Surrogate-model predictions

Fm-3m LaSe(100) on I41/a HfGeO4(001) by ML-estimated r2SCAN+rVV10 (remark: this method failed a lab check: work of separation) => work of separation W_sep 1.93 J/m2
Pm-3m YPd3(100) on Cmcm LaRh(010) by ML-estimated r2SCAN+rVV10 => work of separation W_sep 3.09 J/m2
film of L12 VIr3(111) on CsCl-type NdZn(110) by ML-estimated r2SCAN+rVV10 => work of separation W_sep 3.58 J/m2
I-42d AgAlS2(101) on P42/mnm GeO2(100) by ML-estimated r2SCAN+rVV10 => work of separation W_sep 0.47 J/m2
P63/mmc Zr(10-11) on P42/mnm MgF2(110) by ML-estimated r2SCAN+rVV10 (remark: this method failed a lab check: work of separation) => work of separation W_sep 1.05 J/m2
Cm AlGa3N4(010) [wurtzite (11-20)] on I41/amd TiO2(112) by ML-estimated r2SCAN+rVV10 => work of separation W_sep 2.11 J/m2
Pm-3n Nb3Au(100) on R-3m RbSmO2(10-14) by ML-estimated r2SCAN+rVV10 (remark: this method failed a lab check: work of separation) => work of separation W_sep 1.62 J/m2
Cmcm VB(010) on I4/mcm Zr2Si(001) by ML-estimated r2SCAN+rVV10 => work of separation W_sep 4.89 J/m2
film of hexagonal niobium gallium carbide (0001) on orthorhombic silver metasilicate (001) by ML-estimated r2SCAN+rVV10 (remark: this method failed a lab check: work of separation) => work of separation W_sep 3.46 J/m2
film of hexagonal molybdenum disulfide (0001) on monoclinic indium germanate (110) by ML-estimated r2SCAN+rVV10 => work of separation W_sep 0.34 J/m2
cerium(111) coating on ruthenium diboride (210) (ruthenium diboride type) by ML-estimated r2SCAN+rVV10 (remark: this method has passed no lab check, and failed one on pairs that react) => work of separation W_sep 3.69 J/m2
Pd(111) on Ta-ended TaN(0001) (ε-TaN structure) by ML-estimated r2SCAN+rVV10 (remark: this method has passed no lab check, and failed one on pairs that react) => work of separation W_sep 5.67 J/m2
Fm-3m ErAs(100) on I-4 ZnAl2Se4(001) by ML-estimated r2SCAN+rVV10 (remark: this method failed a lab check: work of separation) => work of separation W_sep 0.94 J/m2
P2/c GdTaO4(010) on P-3m1 Nd2O2S(0001) by ML-estimated r2SCAN+rVV10 => work of separation W_sep 1.29 J/m2
film of monoclinic bismuth disulfide (10-1) on hexagonal SrAs(10-10) by ML-estimated r2SCAN+rVV10 => work of separation W_sep 1.24 J/m2
film of tetragonal CuMnAs(100) on orthorhombic BaPd(010) by ML-estimated r2SCAN+rVV10 => work of separation W_sep 1.28 J/m2
Pnna BiNbO4(010) on Fm-3m CaF2(111) by ML-estimated r2SCAN+rVV10 => work of separation W_sep 0.2 J/m2
film of orthorhombic niobium monoboride (010) on orthorhombic FeAl6(001) by ML-estimated r2SCAN+rVV10 => work of separation W_sep 4.13 J/m2
film of CsCl-type NdZn(100) on rock-salt lanthanum bismuthide (100) by ML-estimated r2SCAN+rVV10 => work of separation W_sep 1.48 J/m2
film of tetragonal praseodymium oxytelluride (101) on tetragonal barium trisulfide (101) by ML-estimated r2SCAN+rVV10 => work of separation W_sep 0.76 J/m2
film of rock-salt neodymium monosulfide (100) on hexagonal niobium diselenide (0001) by ML-estimated r2SCAN+rVV10 => work of separation W_sep 1.27 J/m2
film of L12 ThRh3(100) on cubic lithium sulfide (110) by ML-estimated r2SCAN+rVV10 (remark: this method failed a lab check: work of separation) => work of separation W_sep 1.83 J/m2
film of monoclinic Nb2Se3(10-1) on cubic sodium chloride (110) by ML-estimated r2SCAN+rVV10 (remark: this method failed a lab check: work of separation) => work of separation W_sep 0.31 J/m2
film of rhombohedral PdCoO2(01-12) on delafossite PtCoO2(0001) by ML-estimated r2SCAN+rVV10 => work of separation W_sep 3.79 J/m2
film of Cu3Au-type PaIr3(110) on tetragonal cadmium silicon arsenide (110) by ML-estimated r2SCAN+rVV10 (remark: this method failed a lab check: work of separation) => work of separation W_sep 3.5 J/m2
film of cubic MgPd(111) on tetragonal strontium molybdate (001) by ML-estimated r2SCAN+rVV10 (remark: this method failed a lab check: work of separation) => work of separation W_sep 0.93 J/m2
Fm-3m Co2FeAl(100) on P4/nmm Ba2OTe(001) by ML-estimated r2SCAN+rVV10 (remark: this method failed a lab check: work of separation) => work of separation W_sep 0.98 J/m2
film of B27-TiB(001) on trigonal tellurium(10-10) by ML-estimated r2SCAN+rVV10 (remark: this method failed a lab check: work of separation) => work of separation W_sep 2.39 J/m2
lithium(110) coating on yttrium orthovanadate (110) (zircon type) by ML-estimated r2SCAN+rVV10 (remark: this method failed a lab check: a work of adhesion's change between two substrates) => work of separation W_sep 1.3 J/m2
film of hexagonal chromium aluminum carbide (0001) on chalcopyrite silver aluminum telluride (101) by ML-estimated r2SCAN+rVV10 (remark: this method failed a lab check: work of separation) => work of separation W_sep 2.34 J/m2
film of cubic rubidium chloride (100) on tetragonal Ba2ZnN2(001) by ML-estimated r2SCAN+rVV10 => work of separation W_sep 0.31 J/m2
film of monoclinic scandium niobate (110) on monoclinic indium tantalate (110) by ML-estimated r2SCAN+rVV10 => work of separation W_sep 2.92 J/m2